Surrogate-model predictions

Crystal  Symmetry  Case  Method  Result
sinoite (disilicon dinitride oxide)  -  F_O–Mnᵢ pair  ML-predicted HSE06 hybrid DFT  binding energy of the complex ((F_O-Mnᵢ)²⁺ from F_O⁺ + Mnᵢ⁺, positive = bound) -0.5 eV
diamond (carbon)  -  B_C–Clᵢ pair  estimated HSE06 hybrid DFT  binding energy of the complex ((B_C-Clᵢ)⁺ from B_C⁻ + Clᵢ⁺ + h⁺, positive = bound) 2.04 eV
diamond cubic Si  Fd-3m  Sb on Si's site next to interstitial Cu  surrogate HSE06 hybrid DFT  binding energy of the complex (neutral pair from neutral constituents, positive = bound) 0.25 eV
4H-silicon carbide  -  Sn_C–Zn_C pair  ML-estimated HSE06 hybrid DFT  binding energy of the complex (EF at the CBM, positive = bound) -0.03 eV
2H-tungsten disulfide  P6₃/mmc  Beᵢ–Hᵢ pair  ML-estimated HSE06 hybrid DFT  binding energy of the complex ((Beᵢ-Hᵢ)⁺ from Beᵢ⁺ + Hᵢ⁰, positive = bound) 1.85 eV
zinc-blende InP  F-43m  Si on In's site next to interstitial C  ML-predicted HSE06 hybrid DFT  binding energy of the complex ((Si_In-Cᵢ)⁰ from Si_In⁺ + Cᵢ⁻, positive = bound) 1.09 eV
wurtzite beryllium oxide  -  As_O–B_Be pair  surrogate HSE06 hybrid DFT  binding energy of the complex ((As_O-B_Be)²⁺ from As_O⁺ + B_Be⁺, positive = bound) 0.39 eV
monoclinic ordered Hf₀.₅Zr₀.₅O₂  Pc  Sr_Hf–W_Zr pair, alloy in an ordered configuration  surrogate HSE06 hybrid DFT  binding energy of the complex (neutral pair from neutral constituents, positive = bound) 5.25 eV
α-quartz SiO2  P3221  Sr on Si's site next to interstitial O  estimated HSE06 hybrid DFT  binding energy of the complex (neutral pair from neutral constituents, positive = bound) 2.63 eV
corundum (aluminum oxide)  -  boron atom occupying an aluminum lattice site complexed with an interstitial vanadium atom  ML-estimated HSE06 hybrid DFT  binding energy of the complex (neutral pair from neutral constituents, positive = bound) 1.98 eV
wurtzite zinc oxide  -  Be_Zn–Si_O pair  estimated HSE06 hybrid DFT  binding energy of the complex ((Be_Zn-Si_O)⁵⁺ from Be_Zn⁺ + Si_O⁴⁺, positive = bound) 1.49 eV
monoclinic zirconium dioxide  P2₁/c  Mo_Zr–Ti_Zr pair  estimated HSE06 hybrid DFT  binding energy of the complex ((Mo_Zr-Ti_Zr)²⁻ from Mo_Zr⁻ + Ti_Zr⁻, positive = bound) -0.11 eV
hexagonal La2O3  P-3m1  Mo on La's site next to Y on La's site  estimated HSE06 hybrid DFT  binding energy of the complex (EF at midgap, positive = bound) 0.14 eV
beta-silicon nitride  -  B_Si–Nb_Si pair  surrogate HSE06 hybrid DFT  binding energy of the complex (neutral pair from neutral constituents, positive = bound) 3.28 eV
wurtzite gallium nitride  P6₃mc  Be_Ga–Nᵢ pair  estimated HSE06 hybrid DFT  binding energy of the complex ((Be_Ga-Nᵢ)⁰ from Be_Ga⁻ + Nᵢ⁺, positive = bound) 1.59 eV
monoclinic HfO2  P21/c  Mg on Hf's site next to interstitial Be  surrogate HSE06 hybrid DFT  binding energy of the complex (Fermi level at the host's own trapped hole's level, positive = bound) 0.05 eV
bixbyite indium(III) oxide  -  Ca_In–Kᵢ pair  estimated HSE06 hybrid DFT  binding energy of the complex (Fermi level at the host's own trapped hole's level, positive = bound) 0.09 eV
cubic calcium fluoride  -  Mo_Ca–Cuᵢ pair  estimated HSE06 hybrid DFT  binding energy of the complex ((Mo_Ca-Cuᵢ)²⁻ from Mo_Ca⁻ + Cuᵢ⁻, positive = bound) 1.15 eV
rutile SnO2  P42/mnm  Ta on Sn's site next to interstitial vanadium (V, which isn't a vacancy)  ML-HSE06 hybrid DFT  binding energy of the complex ((Ta_Sn-vanadiumᵢ)⁰ from Ta_Sn⁺ + vanadiumᵢ⁰ + e⁻, positive = bound) 0.29 eV
monoclinic InGaZnO₄ (IGZO)  P2/m  Fe_In–Ti_Zn pair, alloy in an ordered configuration  ML-estimated HSE06 hybrid DFT  binding energy of the complex (EF at midgap, positive = bound) 0.03 eV
rhombohedral LaAlO3  R-3c  Lu on Al's site next to Na on Al's site  ML-HSE06 hybrid DFT  binding energy of the complex ((Lu_Al-Na_Al)⁰ from Lu_Al⁰ + Na_Al⁰, positive = bound) 0.2 eV
beta-gallium(III) oxide  C2/m  Cl_O–P_O pair  ML-predicted HSE06 hybrid DFT  binding energy of the complex (neutral pair from neutral constituents, positive = bound) 2.08 eV
alpha-quartz germania  P3₁21  Ti_Ge–Hᵢ pair  ML-predicted HSE06 hybrid DFT  binding energy of the complex ((Ti_Ge-Hᵢ)⁺ from Ti_Ge⁰ + Hᵢ⁺, positive = bound) 0.15 eV
zinc-blende Si₀.₅Ge₀.₅  -  Au_Ge–Hᵢ pair, alloy in an ordered configuration  ML-estimated HSE06 hybrid DFT  binding energy of the complex (neutral pair from neutral constituents, positive = bound) 1.44 eV
rutile (titanium dioxide)  -  B_Ti–Te_O pair  ML-predicted HSE06 hybrid DFT  binding energy of the complex (neutral pair from neutral constituents, positive = bound) 2.03 eV
h-boron nitride  -  Li_B–Cᵢ pair  ML-predicted HSE06 hybrid DFT  binding energy of the complex ((Li_B-Cᵢ)⁰ from Li_B⁻ + Cᵢ⁺, positive = bound) 4.07 eV
diamond-cubic germanium  -  Liᵢ–Niᵢ pair  ML-predicted HSE06 hybrid DFT  binding energy of the complex ((Liᵢ-Niᵢ)⁺ from Liᵢ⁺ + Niᵢ⁰, positive = bound) 0.11 eV
CuAu-I ordered In₀.₅Ga₀.₅As  P4̄m2  Y_In–V_As pair, alloy in an ordered configuration  estimated HSE06 hybrid DFT  binding energy of the complex (neutral pair from neutral constituents, positive = bound) 0.24 eV
wurtzite AlN  P63mc  Sc on Al's site next to Y on Al's site  estimated HSE06 hybrid DFT  binding energy of the complex ((Sc_Al-Y_Al)⁰ from Sc_Al⁰ + Y_Al⁰, positive = bound) -0.06 eV
HfSiO4  I41/amd  Be on Si's site next to Ga on Si's site  ML-HSE06 hybrid DFT  binding energy of the complex (neutral pair from neutral constituents, positive = bound) 0.92 eV
cubic yttria  -  C_O–Sc_Y pair  ML-predicted HSE06 hybrid DFT  binding energy of the complex ((C_O-Sc_Y)⁺ from C_O⁺ + Sc_Y⁰, positive = bound) 0.76 eV
zinc-blende gallium arsenide  -  As_Ga–Liᵢ pair  estimated HSE06 hybrid DFT  binding energy of the complex (neutral pair from neutral constituents, positive = bound) 0.32 eV